Estimates from a network trained on simulations for real and hypothetical materials:

With ML-r²SCAN, we obtain for CsSrGaF6 [No. 74] an effective mass of a hole (m*_h) of 8.3 mₑ. Calculations on Cs2RbTa3Bi2S2O14 [No. 2] with ML-r2SCAN+rVV10 yield an effective mass of a hole (m*_h) of 4.4 mₑ.